Estimates from a network trained on simulations (not first-principles results)

Formula  Theory  Remark  Work of separation [J/m²]
bilayer VI2  ML-r²SCAN+rVV10  this method failed a lab check  0.206
stack of two CrSiTe3 monolayers  ML-r²SCAN+rVV10  this method failed a lab check  0.274
bilayer PbBi2Se4  ML-r²SCAN+rVV10  this method failed a lab check  0.294
stack of two Zr3Te4 monolayers  ML-r²SCAN+rVV10  this method failed a lab check  0.382
stack of two SnBi2Se4 monolayers  ML-r²SCAN+rVV10  this method failed a lab check  0.297
stack of two NiTe monolayers  ML-r²SCAN+rVV10  this method failed a lab check  0.607
bilayer Mg2Al2Se5  ML-r²SCAN+rVV10  this method failed a lab check  0.239
stack of two Ru2KSe3 monolayers  ML-r²SCAN+rVV10  this method failed a lab check  0.354
stack of two NbOTc2 monolayers  ML-r²SCAN+rVV10  this method failed a lab check  0.430
stack of two IrI3 monolayers  ML-r²SCAN+rVV10  this method failed a lab check  0.251
bilayer FeI2  ML-r²SCAN+rVV10  this method failed a lab check  0.216
stack of two TaOsS4 monolayers  ML-r²SCAN+rVV10  this method failed a lab check  0.362